This document contains no calculations or measurements, only machine-learned estimates of what each named method would give. Some random noise has been added.

ML-estimated r2SCAN+rVV10 puts the relaxed separation energy per unit area for Ag(111) on TaN(001) (rock salt structure) with N impurities at 5.7e14 cm⁻² between them (remark: this method has passed no lab check, and failed one on pairs that react) at 1.4 J/m2.
The ML-estimated r2SCAN relaxed work of separation (cost per unit area of detaching the film, with the impurity on the more favourable face) for a layer of Be(0001) on a substrate of Ti-ended TiB2(0001) (aluminium diboride structure) with S at a dose of 1.6e14 cm^-2 sandwiched between them (remark: not checked against measurements) is 3.0 J/m².
Property: separation energy per unit area (after relaxation, impurity kept on the side that minimizes the energy); system: the Au(001)/C-ended tungsten carbide-type WC(0001) stack with F impurities at 1.0e15 cm⁻² between the layers (remark: this method has passed no lab check, and failed one on pairs that react); ML-estimated r2SCAN+rVV10 value: about 0.49 J/m2.
Within the ML-estimated r2SCAN+rVV10 approximation, the interfacial work of separation (both surfaces relaxed, impurity retained by the one that binds it more strongly) for a film of Pb(001) on NiSi(011) (MnP structure) with 11.1 atoms of Zr per square nanometre at the interface (remark: this method has passed no lab check, and failed one on pairs that react) takes the value 2.22 J/m².
With exchange and correlation described by ML-estimated r2SCAN, the relaxed separation work for WC-ended W2C(110) (ζ-Fe2N structure) covered first with F at an areal density of 8.8 nm^-2 and then with Ti(0001) (remark: not checked against measurements) is about 3.12 J/m².
Density functional theory with ML-estimated r2SCAN+rVV10 puts the work of adhesion (energy per area to part the interface into relaxed surfaces, leaving the impurity where the energy is lower) for aluminium diboride-type MgB2(10-11) covered first with 0.23 ML of C and then with Cu(001) (remark: this method has passed no lab check, and failed one on pairs that react) at 2.28 J/m2.
For the interface between Ru(0001) and fluorite-type SrF2(110) containing 3/4 ML of O (remark: not checked against measurements), the relaxed adhesion energy (work per area to split the interface, minimized over which surface keeps the impurity) expected from ML-estimated r2SCAN is 0.2 J/m².
The ML-estimated r2SCAN+rVV10 relaxed separation work for Rh(111)/Al2O3(0001) (corundum structure) with P impurities at 2.6e14 cm⁻² between film and substrate (remark: this method failed a lab check: a work of adhesion's change between two substrates) is about 1.3 J/m².
We report the ML-estimated r2SCAN interfacial work of separation (both surfaces relaxed, impurity retained by the one that binds it more strongly) for a film of Cu(111) on Sc-ended aluminium diboride-type ScB2(0001) with F impurities at 1.0e15 cm⁻² at the interface (remark: not checked against measurements) as about 0.1 J/m2.
The ML-estimated r2SCAN+rVV10 number for the relaxed work of separation (impurity left on the energetically preferred surface) of the Cu(111)-on-baddeleyite-type HfO2(-111) interface carrying a sheet density of 4.6e14 O atoms per cm² (remark: this method failed a lab check: a work of adhesion's change between two substrates) is about 1.7 J/m².
Property: relaxed separation work; system: the AgMg(110)/rhombohedral MoB2-type MoB2(10-14) junction incorporating 0.83 ML of O (remark: this method has passed no lab check, and failed one on pairs that react); ML-estimated r2SCAN+rVV10 value: about 2.3 J/m².
The ML-estimated r2SCAN data give the relaxed work of adhesion for Cu(111) on YF3(010) (β-YF3 structure) with 5.4e14 atoms/cm² of F where the two meet (remark: not checked against measurements) as 0.72 J/m².
According to ML-estimated r2SCAN, the relaxed work of separation for LaAlO3(10-14) (rhombohedral perovskite structure) coated with Rh(111), with 6.6e14 Mg atoms per square centimetre at the boundary (remark: not checked against measurements) equals about 1.2 J/m².
For the separation energy per unit area (after relaxation, impurity kept on the side that minimizes the energy) for an interface holding O at 0.83 monolayer coverage between Ag(111) and Ta-ended TaB2(0001) (aluminium diboride structure) (remark: this method has passed no lab check, and failed one on pairs that react), the ML-estimated r2SCAN+rVV10 value is 1.4 J/m².
Within ML-estimated r2SCAN+rVV10, the relaxed separation work for the Bi(0001)-on-molybdenum disilicide-type MoSi2(110) interface carrying 1.29 ML of H (remark: this method has passed no lab check, and failed one on pairs that react) comes to 0.5 J/m2.
Our ML-estimated r2SCAN estimate of the relaxed film-substrate work of separation for the Au(111)/TiSi(001) (FeB structure) stack with 14.9 atoms of B per square nanometre between the layers (remark: not checked against measurements) is 1.00 J/m².
Our ML-estimated r2SCAN+rVV10 estimate of the relaxed work of separation (cost per unit area of detaching the film, with the impurity on the more favourable face) for the Bi(0001)/MoN-ended δ-MoN-type MoN(11-20) interface with 11.6 N atoms per square nanometre (remark: this method has passed no lab check, and failed one on pairs that react) is about 0.49 J/m2.
